Approximate values from a learned model for real and hypothetical materials (not calculations)

When NaTaOCl₄ (No. 5) is calculated with ML-DFT (r2SCAN), the bulk modulus is 16.4 GPa.
When distrontium iridium tetroxide (No. 123) is calculated with ML-DFT (r2SCAN), the bulk modulus is 101 GPa.
When Li2AsO3 (Cc) is calculated with ML-r²SCAN+U, the bulk modulus is 49.7 GPa.
We ran ML-DFT (r2SCAN) on TiNiB (No. 63) and found that its bulk modulus is 220 GPa.